Estimates for ideal, clean interfaces

K₂SiF₆ (111) covered by Mg (0001) by ML-estimated r2SCAN+rVV10 (remark: this method failed a lab check: work of separation) → ideal work of separation (W_sep) 0.06 J/m2
GaSe (0001) [P6₃/mmc] covered by K (110) by ML-estimated r2SCAN+rVV10 (remark: this method failed a lab check: work of separation) → ideal work of separation (W_sep) 0.51 J/m2